Machine-learning estimates.

* Ni2B3W(PO4)6 (R3): ML-r²SCAN+U estimated band gap volume deformation potential -0.22 eV
* monoclinic NiRuO3(OH) (Pm, no. 6): ML-r²SCAN+U current spin polarisation P 62 %
* Na2ThAsP (P4bm): ML-r²SCAN+rVV10 and r²SCAN maximum longitudinal piezoelectric coefficient e33* 0.20 C m⁻²
* La6C2Ni2Cl (Cmm2): ML-DFT-r2SCAN elastic modulus c11 79 GPa